Surrogate-model predictions

With surrogate r2SCAN+rVV10, we obtain for Fd-3m Ge(110) on Cc Ga2Se3(010) a work of separation (WoS) of 1.5 J m-2.

With surrogate r2SCAN+rVV10, we obtain for CoAl(110) on NaF(110) (rock salt structure) (remark: this method failed a lab check: a work of adhesion's change between two substrates) an interfacial cleavage energy of 0.6 J m-2.

Calculations on a P4/nmm ZrSiS(001)/Fm$\bar{3}$m Al(100) junction with surrogate r2SCAN+rVV10 yield a work of separation (WoS) of 0.7 J m-2.

With surrogate r2SCAN+rVV10, we obtain for an I4/mcm Ni$_2$B(211)/P6$_3$/mmc NiSb(10$\bar{1}$0) junction a work of separation (WoS) of 2 J m-2.